Estimated by a model fitted to DFT

cubic DyH₂(110) on a B2 TiRe(100) substrate / ML-r2SCAN+rVV10 / work of separation 3.02 J/m^2
orthorhombic InGaN₂(010) [wurtzite (10-10)] on a tetragonal Si₃Ge(110) [diamond structure (100)] substrate / ML-r2SCAN+rVV10 / work of separation 2.49 J/m^2
P-62m Pd2Si(11-21) on P-6m2 LiPd(10-11) / ML-r2SCAN+rVV10 / work of separation 2.86 J/m^2
I4/mmm Gd2BiO2(101) on I4/m Nb5Se4(100) / ML-r2SCAN+rVV10 / work of separation 0.7 J/m^2